Compound  Space group  System  Method  Remark  Result
Ba3MgSnN4  Pnna  -  ML-r2SCAN meta-GGA  -  energy of formation -0.64 eV/atom
Ca3Mg45N32  R3  -  ML-r2SCAN meta-GGA  without LO-TO splitting  top optical phonon 679 cm-1
SnSrSe2  R-3m  -  ML-r²SCAN+rVV10  -  hole mass 0.44 m_e
KRbReCl4F2  P1  -  ML-r²SCAN+rVV10  -  mean electron mass 23.6 m_e
Rb4PdP2Se8  P-1  -  ML-r²SCAN+rVV10  -  mean electron mass 1.98 m_e
PrClF2  P-3m1  Cl vacancy  ML-DD-RSH-CAM  further charges may be stable; 4f levels left out  transition level above valence band (+1/0) 7.03 eV
ZnAlAsS  I212121  interchange of one Zn atom and one S atom, charge: 0  ML-r²SCAN+rVV10  -  energy to exchange two nearby atoms 4.37 eV
Co2CrGe  I4/mmm  (105) surface  ML-DFT (PBEsol)  -  work function 4.47 eV
Ti2GeO6  P1  temp. 300 K  ML-r2SCAN meta-GGA  -  isotopically pure lattice thermal conductivity 5.3 W/(m K)
TlMg2SbO6  P-1  -  ML-HSE06 hybrid DFT  -  estimated band gap 2.85 eV
germanium-selenium glass (57 at.% Ge and 43 at.% Se)  -  -  ML-r2SCAN meta-GGA  a learned potential made the glass  static dielectric constant 21.5
InAsP (P content 18.75%)–InAsP (P content 12.5%) heterointerface, coherently strained to (001)-oriented InAs  -  -  ML-HSE06+SOC  this method failed a lab check  electron barrier from the first layer into the second -0.03 eV
Zr2Al  I4/mcm  -  ML-r2SCAN meta-GGA  -  energy of formation -0.34 eV/atom
Ti5GaSn2 (101)  I4/mcm  -  ML-r2SCAN meta-GGA  -  surface energy 1.67 J/m2
Y3MgIr2CaAl2  Cm  -  ML-r2SCAN meta-GGA  -  shear modulus 29.5 GPa
pyrite-type PdSb2(110)/hexagonal BN(0001) interface  -  -  ML-r²SCAN+rVV10 with HSE06 band edges  this method failed a lab check  electron barrier 3.05 eV
LiGaS2  I-42d  -  ML-r²SCAN+rVV10, quasi-harmonic to first order  -  mean linear thermal expansion at 300 K by r2SCAN 9.8 10⁻⁶/K
Na4ThMo4O16  I41/a  (101) surface  ML-r2SCAN meta-GGA  -  ionization energy 7.06 eV
GaAsSb (Sb content 68.75%)–AlGaSb (Al content 43.75%) heterointerface, coherently strained to (110)-oriented GaSb  -  -  ML-HSE06+SOC  this method failed a lab check  hole barrier from the first layer into the second 0.11 eV
Hf3Al9Cu10Si6Au12  P21/m  -  ML-r2SCAN meta-GGA  -  plasma frequency 3.52 eV
tetragonal AlInP2(112) [zincblende (110)]/zinc-blende ZnTe(100) heterojunction  -  -  ML-r²SCAN+rVV10 with HSE06 band edges  -  valence offset (film less substrate) -0.50 eV
RbAgSe2  P4/mbm  neutral missing Se atom (V_{Se}), Se-rich limit  ML-r²SCAN+rVV10  -  defect formation energy 1.22 eV
Ge10.8Ta8.6Si7.7Ti4.8O68.1 glass  -  -  ML-r2SCAN meta-GGA  a learned potential made the glass  static dielectric constant 9.0
Ag3CuTeS (110)  I213  -  ML-r²SCAN+rVV10  -  ionization energy 5.05 eV